Machine-learning estimates, not calculations

Pm-3m YPd3(111) on P63/mmc Hf(10-11) by surrogate r2SCAN+rVV10 => work of separation 3.67 J/m²
InGaAs₂(001) [zincblende (100)] with a PdCoO₂(011̄2) overlayer by surrogate r2SCAN+rVV10 (remark: this method failed a lab check: work of separation) => work of separation 1.14 J/m²
Pnma PbBr2(001) on I4/mmm Th2N2Te(101) by surrogate r2SCAN+rVV10 => work of separation 0.68 J/m²
P6222 TaGe2(0001) on Pm-3m YZn(111) by surrogate r2SCAN+rVV10 => work of separation 2.83 J/m²
ZrN(100) with a Sr(0001) overlayer by surrogate r2SCAN+rVV10 => work of separation 0.99 J/m²
Ti₅Si₃(101̄1) with a TbMg(110) overlayer by surrogate r2SCAN+rVV10 => work of separation 2.34 J/m²
Fm-3m Pd(110) on Fd-3m ZnGa2O4(111) by surrogate r2SCAN+rVV10 (remark: this method failed a lab check: work of separation) => work of separation 2.43 J/m²
RbDyS₂(0001) with a Ba₂PCl(0001) overlayer by surrogate r2SCAN+rVV10 => work of separation 0.11 J/m²
hexagonal CdS(101̄0) with a Cd(101̄0) overlayer by surrogate r2SCAN+rVV10 (remark: this method failed a lab check: work of separation) => work of separation 0.63 J/m²
LaCuOSe(100) with an Ir₃Ge₇(110) overlayer by surrogate r2SCAN+rVV10 (remark: this method failed a lab check: work of separation) => work of separation 1.26 J/m²
RbNdS₂(101̄4) with a Ni₃C(112̄3) overlayer by surrogate r2SCAN+rVV10 (remark: this method failed a lab check: work of separation) => work of separation 1.34 J/m²
P63/mmc BaAgSb(10-10) on I4/mmm Ba2ZrS4(001) by surrogate r2SCAN+rVV10 => work of separation 0.61 J/m²
Fm-3m Rh(110) on Fm-3m InTe(111) by surrogate r2SCAN+rVV10 => work of separation 2.74 J/m²
Ti₃AlN(100) with a CrB(010) overlayer by surrogate r2SCAN+rVV10 => work of separation 6.33 J/m²
CuAl₂(211) with a Co₂B(101) overlayer by surrogate r2SCAN+rVV10 => work of separation 3.96 J/m²
CaH₂(001) with a TiAlN₂(001) [rock salt (100)] overlayer by surrogate r2SCAN+rVV10 (remark: this method failed a lab check: work of separation) => work of separation 1.26 J/m²
TiO₂(101) (rutile type) covered by Pd(001) by surrogate r2SCAN+rVV10 (remark: this method failed a lab check: a work of adhesion's change between two substrates) => work of separation 1.31 J/m²
Hf₃AlN(021) with an YPt₃(100) overlayer by surrogate r2SCAN+rVV10 => work of separation 5.72 J/m²
SrO₂(001) with an YbHg(100) overlayer by surrogate r2SCAN+rVV10 (remark: this method failed a lab check: work of separation) => work of separation 7.38 J/m²
MnF₂(100) with a LiZnP(110) overlayer by surrogate r2SCAN+rVV10 => work of separation 0.82 J/m²
IrGe₄(0001) with a Pd₂Si(0001) overlayer by surrogate r2SCAN+rVV10 => work of separation 3.12 J/m²
Fm-3m Ag(100) on Pm-3m Ca3PN(100) by surrogate r2SCAN+rVV10 (remark: this method failed a lab check: work of separation) => work of separation 1.08 J/m²
NaScO₂(101̄1) with a Hf₂S(0001) overlayer by surrogate r2SCAN+rVV10 (remark: this method failed a lab check: work of separation) => work of separation 1.84 J/m²
SiC(100) [F4̄3m] with a Ti₃InN(100) overlayer by surrogate r2SCAN+rVV10 (remark: this method failed a lab check: work of separation) => work of separation 5.15 J/m²
TiO₂(112) [I4₁/amd] with a MgSc₂S₄(100) overlayer by surrogate r2SCAN+rVV10 => work of separation 1.1 J/m²
Pnma SrRuO3(100) on Pm-3m MgPd(110) by surrogate r2SCAN+rVV10 => work of separation 2.14 J/m²
P63/mmc LiNbO2(0001) on Pnnm FeAs2(010) by surrogate r2SCAN+rVV10 => work of separation 0.89 J/m²
Li₃NbO₄(100) with a TiB₂(101̄2) overlayer by surrogate r2SCAN+rVV10 (remark: this method failed a lab check: work of separation) => work of separation 1.88 J/m²
Pt(111) with a PtSb(101̄1) overlayer by surrogate r2SCAN+rVV10 => work of separation 2.79 J/m²
Cd(101̄0) with an YIr₂(110) overlayer by surrogate r2SCAN+rVV10 => work of separation 2.98 J/m²
P-3m1 Ni2In3(10-10) on Pmmn TaNi3(001) by surrogate r2SCAN+rVV10 => work of separation 3.79 J/m²
GaS(0001) with a Sb₂Te(0001) overlayer by surrogate r2SCAN+rVV10 (remark: this method failed a lab check: work of separation) => work of separation 0.21 J/m²